Surrogate-model predictions

Within surrogate r2SCAN+rVV10, orthorhombic CaSO₄(010) covered by orthorhombic Ru₂Si(001) (remark: this method failed a lab check: work of separation) is found to have a separation work of 0.3 J m⁻². Within surrogate r2SCAN+rVV10, rhombohedral CaPdF₆(01-12) covered by 3C-Ag(111) (remark: this method failed a lab check: work of separation) is found to have a separation work of 1.1 J m⁻². orthorhombic Ca₃VN₃(010) covered by trigonal MgBr₂(0001) was studied in surrogate r2SCAN+rVV10, where its separation work equals 0.4 J m⁻². Within surrogate r2SCAN+rVV10, orthorhombic Ta₅B₆(010) covered by α-Co₂Si(100) is found to have a separation work of 6.2 J m⁻². Within surrogate r2SCAN+rVV10, 3C-Ag(111) covered by cubic SrPd₂(110) is found to have a separation work of 2 J m⁻². P4/mmm CoPt(101) on Pmn21 WTe2(001) was studied in surrogate r2SCAN+rVV10, where its separation work equals 1.2 J m⁻². Within surrogate r2SCAN+rVV10, the MoO₃(100)/Al(111) interface (remark: this method failed a lab check: a work of adhesion's change between two substrates) is found to have an ideal work of separation (W_sep) of 2.3 J m⁻². Within surrogate r2SCAN+rVV10, the Mo-terminated Mo₂B(001)/Li(110) interface (remark: this method has passed no lab check, and failed one on pairs that react) is found to have an ideal work of separation (W_sep) of 2.2 J m⁻². fcc Cu(111) covered by orthorhombic TiGe₂(111) was studied in surrogate r2SCAN+rVV10, where its separation work equals 2.4 J m⁻². Within surrogate r2SCAN+rVV10, Pm-3m KMgH3(110) on Pnma NdScO3(100) is found to have a separation work of 2 J m⁻². B1 LiF(100) covered by monoclinic Gd₃BiO₃(100) was studied in surrogate r2SCAN+rVV10, where its separation work equals 0.5 J m⁻². Within surrogate r2SCAN+rVV10, orthorhombic CdP₂(100) covered by cubic LaRh₂(100) (remark: this method failed a lab check: work of separation) is found to have a separation work of 2.3 J m⁻². B2 NdCd(111) covered by tetragonal FePd(101) was studied in surrogate r2SCAN+rVV10, where its separation work equals 3 J m⁻². Within surrogate r2SCAN+rVV10, trigonal MgAl₂C₂(10-11) covered by hexagonal PtSb(10-10) (remark: this method failed a lab check: work of separation) is found to have a separation work of 0.9 J m⁻². cubic Ge(100) covered by chalcopyrite MgGeAs₂(110) was studied in surrogate r2SCAN+rVV10, where its separation work equals 1.1 J m⁻². Os(0001) on Ti-ended PbTiO3(100) (tetragonal perovskite structure) was studied in surrogate r2SCAN+rVV10 (remark: this method failed a lab check: a work of adhesion's change between two substrates), where its ideal work of separation (W_sep) equals 2 J m⁻². Within surrogate r2SCAN+rVV10, ReO3-type ScF₃(110) covered by trigonal BeF₂(10-11) is found to have a separation work of 0.8 J m⁻². Within surrogate r2SCAN+rVV10, cubic V₃Si(100) covered by tetragonal CoPt(101) is found to have a separation work of 4.7 J m⁻². Within surrogate r2SCAN+rVV10, cubic ZnTe(111)B covered by cubic InP(111)A is found to have a separation work of 1.4 J m⁻². Within surrogate r2SCAN+rVV10, the MoO₃(100)/Pd(111) interface (remark: this method failed a lab check: a work of adhesion's change between two substrates) is found to have an ideal work of separation (W_sep) of 0.9 J m⁻². Fm-3m MgSe(100) on I-42d SiO2(001) was studied in surrogate r2SCAN+rVV10, where its separation work equals 1.2 J m⁻². the VB(111)/Ir(111) interface was studied in surrogate r2SCAN+rVV10 (remark: this method has passed no lab check, and failed one on pairs that react), where its ideal work of separation (W_sep) equals 5.1 J m⁻². Within surrogate r2SCAN+rVV10, the La-terminated La₂SiO₅(010)/La(001) interface (remark: this method failed a lab check: a work of adhesion's change between two substrates) is found to have an ideal work of separation (W_sep) of 1.3 J m⁻². Within surrogate r2SCAN+rVV10, cubic V₃Si(110) covered by cubic ZrRu(110) is found to have a separation work of 4.6 J m⁻².